Machine-learning estimates, not calculations

* PdAs2(100) grown on CaHBr(001): ML-r2SCAN+rVV10 (remark: this method failed a lab check: work of separation) work of separation 0.2 J/m^2
* Fm-3m TiN(100) on I-4 Cu2ZnSnS4(001): ML-r2SCAN+rVV10 (remark: this method failed a lab check: work of separation) work of separation 1 J/m^2